Calculated results with some random noise added

According to approximate HSE06, the phosphorus–oxygen complex (P(Si)–O(C)) in β-SiC has a transition level above valence band (+2/+1) of 1.15 eV.

According to approximate HSE06, the vacancy–magnesium complex (V(Ga)–Mg(Ga)) in wurtzite GaN (remark: Mg_Ga–v_Ga(+2) can rearrange into a lower defect; the host may rearrange around Mg_Ga–v_Ga(+2); the host may rearrange around Mg_Ga–v_Ga(+1); Mg_Ga–v_Ga can rearrange into a lower defect) has a transition level above valence band (+2/+1) of 0.68 eV.

At the approximate HSE06 level, the yttrium–aluminum complex (Y(Hf)–Al(Hf)) in polar orthorhombic HfO2 in Pca21 (remark: the host may rearrange around Al_Hf–Y_Hf(+1)) shows a transition level above valence band (+1/0) of 0.26 eV.